Output of a DFT surrogate for real and hypothetical materials (not calculations)

CaIBr [Pnma], (011) surface; ML-r2SCAN+rVV10; ionization potential 6.9 eV